{"compound": "Sr8Lu3HfAs4O24", "space_group": "Pm-3m, #221", "system": "neutral O vacancy defect (VO), oxygen chemical potential at its upper limit", "method": "ML-r²SCAN", "defect formation energy [eV]": 2.8}